# Estimates from a network trained on simulations for real and hypothetical materials

[ML-HSE06] Tl3BSe3 (P21/m, no. 11), beryllium dopant on a boron site (remark: further charges may be stable): acceptor ionization energy (-/0) = 0.0 eV
[ML-r2SCAN+rVV10 with HSE06 band edges] ZnS (P3221), Te on Zn's site (remark: further charges may be stable): acceptor ionization energy (-/0) = 2.2 eV
[ML-r2SCAN+rVV10 with HSE06 band edges] SbI3 (R-3, no. 148), oxygen dopant on an iodine site (remark: further charges may be stable): acceptor ionization energy (-/0) = 0.6 eV
[ML-r2SCAN with HSE06 band edges] LuNbO4 (C2/c, no. 15), niobium antisite on the lutetium site (remark: further charges may be stable): acceptor ionization energy (-/0) = 4.7 eV
[ML-HSE06] PtAu2F8 (P21/c, no. 14), sulfur dopant on a fluorine site (remark: further charges may be stable): acceptor ionization energy (-/0) = 2.3 eV
[ML-r2SCAN+rVV10 with HSE06 band edges] defect chalcopyrite ZnIn2Te4, vacant tellurium site (remark: further charges may be stable): acceptor ionization energy (-/0) = 1.4 eV
[ML-r2SCAN with HSE06 band edges] Ba2P2S6 (P21/c, no. 14), fluorine dopant on a sulfur site (remark: further charges may be stable): acceptor ionization energy (-/0) = 2.0 eV
[ML-HSE06] CuP2Se (Pbca, no. 61), nitrogen dopant on a selenium site (remark: further charges may be stable): acceptor ionization energy (-/0) = 0.5 eV
[ML-r2SCAN with HSE06 band edges] BaZn2(PO4)2 (P21/c), K on Ba's site (remark: further charges may be stable): acceptor ionization energy (-/0) = 1.6 eV
[ML-HSE06] Se (P3121, no. 152), interstitial hydrogen atom (remark: further charges may be stable): acceptor ionization energy (-/0) = 0.9 eV
[ML-HSE06] Sr3ZnS4 (P-43m, no. 215), zinc antisite on the sulfur site (remark: further charges may be stable): acceptor ionization energy (-/0) = 3.2 eV
[ML-DD-RSH-CAM] Rb2HfF6 (P-62m, no. 189), sulfur dopant on a fluorine site (remark: further charges may be stable): acceptor ionization energy (-/0) = 7.4 eV
[ML-r2SCAN with HSE06 band edges] Ag6W3O8(TeO3)4 (C2/c, no. 15), manganese dopant on a tungsten site (remark: further charges may be stable): acceptor ionization energy (-/0) = 1.2 eV
[ML-r2SCAN with HSE06 band edges] Mg2CdTeSe4 (I-42m, no. 121), indium dopant on a cadmium site (remark: further charges may be stable): acceptor ionization energy (-/0) = 1.6 eV
[ML-r2SCAN with HSE06 band edges] NaNpO3 (Pnma, no. 62), holmium dopant on a sodium site (remark: further charges may be stable; 4f levels left out): acceptor ionization energy (-/0) = 2.8 eV
[ML-DD-RSH-CAM] ordered CuIn0.5Al0.5Te2 (I-42m, no. 121), fluorine dopant on a tellurium site (remark: further charges may be stable): acceptor ionization energy (-/0) = 0.8 eV
[ML-r2SCAN with HSE06 band edges] ordered In0.5Ga0.5P (P-4m2, no. 115), tin dopant on a gallium site (remark: further charges may be stable): acceptor ionization energy (-/0) = 1.8 eV
[ML-DD-RSH-CAM] Ba5ZrN4F2 (Amm2, no. 38), vacant fluorine site (remark: further charges may be stable): acceptor ionization energy (-/0) = 2.4 eV
[ML-HSE06] HgCd2Te3 (Cmc21), Rh on Te's site (remark: further charges may be stable): acceptor ionization energy (-/0) = 0.4 eV
[ML-HSE06] ordered Hf0.75Zr0.25Se2 (R-3m, no. 166), molybdenum dopant on a hafnium site (remark: further charges may be stable): acceptor ionization energy (-/0) = 0.7 eV
[ML-HSE06] BaSiN2 (P21/c, no. 14), silicon antisite on the nitrogen site (remark: further charges may be stable): acceptor ionization energy (-/0) = 1.8 eV
[ML-r2SCAN with HSE06 band edges] Bi2In4S9 (P-3c1, no. 165), technetium dopant on an indium site (remark: further charges may be stable): acceptor ionization energy (-/0) = 1.7 eV
[ML-r2SCAN+rVV10 with HSE06 band edges] BaLaAuTeSe2 (Cmcm, no. 63), gallium dopant on a lanthanum site (remark: further charges may be stable): acceptor ionization energy (-/0) = 1.1 eV
[ML-HSE06] HgGa4Sb4Se (R3m, no. 160), tin dopant on an antimony site (remark: further charges may be stable): acceptor ionization energy (-/0) = 0.0 eV